Estimated by a model fitted to DFT

ML-estimated r2SCAN+rVV10 gives the ZnSiO$_{3}$ (110)/Sr$_{3}$GeO (010) interface a separation work of 1.16 J m-2.
ML-estimated r2SCAN+rVV10 predicts that the InSe (0001) [P6$_{3}$/mmc]/YVO$_{4}$ (100) interface has a separation work of 0.29 J m-2.
ML-estimated r2SCAN+rVV10 gives ZrN (110) (rock salt structure) covered by Tl (0001) (remark: this method has passed no lab check, and failed one on pairs that react) an ideal work of separation (W$_{sep}$) of 1.64 J m-2.
ML-estimated r2SCAN+rVV10 predicts that the CaCd$_{2}$P$_{2}$ (0001)/AlSb (111)A interface has a separation work of 1.09 J m-2.